crystal	symmetry	system	method	remark	result
BrInO₃Sr₂	P4/nmm	-	ML-r2SCAN+rVV10	-	m_h 0.98 m_0
Nb in Al at 800 K	-	-	ML-DFT (r2SCAN)	-	grain boundary segregation free energy -0.36 eV
barium vanadium oxide (BaV₂O₆)	C2/m	(201̄) surface, from the bulk band edges	ML-DFT (r2SCAN)	-	VBM depth below vacuum 8.52 eV
calcium yttrium zirconium arsenide (Ca₂YZrAs₄)	P2/m	(102) surface	an ML model of the study of adsorption in HSE06 (starting from r2SCAN's structures)	-	adsorption energy E_ads of H at the HSE06 level -0.43 eV
scandium gallium silicide (ScGaSi)	C2/m	-	ML-DFT (r2SCAN)	-	free-carrier plasma frequency 3.57 eV
Pd₂Si/AlGaAs₂(001) Schottky contact	-	-	ML-DFT (r2SCAN)	-	interfacial energy σ 1.00 J/m^2
GaPO₄(011̄2) (berlinite type) with a Rh(001) overlayer	-	-	ML-r2SCAN+rVV10	this method failed a lab check	work of separation W_sep 1.20 J/m^2
melt-quenched amorphous Si₀.₄₄Sc₀.₃₇Sr₀.₁₉O₁.₁₆N₀.₃₁	-	-	ML-DFT (r2SCAN)	a learned potential made the glass	predicted band gap including tail states 3.35 eV